These calculated values have been blurred a little, so none is exact

{"compound": "4H-silicon carbide", "system": "pair made of the carbon self-interstitial and fluorine at an interstitial site", "method": "approximate DFT-HSE06", "remark": "the host may rearrange around C_i–F_i(+3); the host may rearrange around C_i–F_i(+1)", "(3+/+) charge transition level above the VBM [eV]": 0.57}
{"compound": "α-quartz SiO2", "space_group": "P3221", "system": "Al on Si's site next to Mg on Si's site", "method": "approximate DFT-HSE06", "remark": "the host may rearrange around Al_Si–Mg_Si(0)", "(0/−) charge transition level above the VBM [eV]": 2.69}
{"compound": "HZO", "space_group": "No. 7", "system": "pair made of strontium at the hafnium position and tungsten at the hafnium position, long-range-ordered alloy", "method": "approximate DFT-HSE06", "(2−/3−) charge transition level above the VBM [eV]": 5.11}
{"compound": "gallium nitride", "system": "pair made of phosphorus at the nitrogen position and fluorine at an interstitial site", "method": "approximate DFT-HSE06", "(+/−) charge transition level above the VBM [eV]": 1.87}
{"compound": "baddeleyite (zirconium dioxide)", "system": "pair made of aluminum at the zirconium position and nitrogen at the oxygen position", "method": "approximate DFT-HSE06", "remark": "Al_Zr–N_O(+4) has rearranged away from the named sites", "(4+/3+) charge transition level above the VBM [eV]": 0.77}
{"compound": "hafnia", "space_group": "No. 29", "system": "pair made of titanium at the hafnium position and zirconium at the hafnium position", "method": "approximate DFT-HSE06", "(−/2−) charge transition level above the VBM [eV]": 5.18}